Properties predicted by machine learning for known or invented materials (not simulated directly):

Calculations on monolayer ZrS3 on Pd(110) with ML-r2SCAN+rVV10 yield a work of adhesion W_adh for rigid separation of 2.25 J/m2.
Calculations on Ni2LaN in P-6m2 with ML-r2SCAN, quasi-harmonic to first order yield a r2SCAN-calculated average linear thermal expansivity at T = 300 K of 10.2 ppm/°C.
With ML-r2SCAN+rVV10, we obtain for wurtzite-structured ZnO(112̄0) covered by V(110) (remark: this method failed a lab check) an ideal work of separation (W_sep) of 3.03 J/m2.
Calculations on a-Ti₀.₈Si₀.₂O₂ in contact with monolayer WS₂ with ML-r2SCAN with hybrid band edges (remark: a learned potential made the glass; this method failed a lab check) yield a conduction band offset ΔEc (positive if lower in the semiconductor) of 0.27 eV.
With ML-r2SCAN+rVV10 with HSE06 band edges, we obtain for monazite-structured LaPO₄(010) covered by Ni(001) a Schottky barrier height for electrons of 3.55 eV.
With ML-DFT (r2SCAN), we obtain for the Ge_Co–Co_Ge double antisite in Ca₂CoGe₃ in #191 (charge: 0) a defect formation energy E_form of a closely spaced antisite pair of 1.45 eV.
Calculations on a Sb substitutional on Ge in TiGeO₄ in #65 with ML-DD-RSH-CAM (remark: further charges may be stable) yield a (+/0) defect level above the top of the valence band of 3.57 eV.
With ML-DFT (r2SCAN), we obtain for a dilute Ag solute in W in Im-3m an impurity solution energy relative to its pure element of 2.68 eV.
Calculations on SbTeSe glass (atomic ratio Sb:Te:Se = 35:17:48) with ML-hybrid DFT (HSE06) (remark: a learned potential made the glass) yield a predicted Eg (without band tails) of 1.48 eV.
With ML-DFT (r2SCAN), we obtain for Mn3As6PW3 in P4/mmm a compression modulus of 126 GPa.
With ML-HSE06 with spin–orbit coupling, we obtain for AlSb₀.₀₆₂₅As₀.₉₃₇₅/MgSe grown on GaAs(110) (remark: this method failed a lab check) a conduction band offset ΔEc (positive if lower in the first layer) of 0.10 eV.
With ML-hybrid DFT (HSE06), we obtain for Ba₄BiS₂ in #63 a predicted bandgap of 0.00 eV.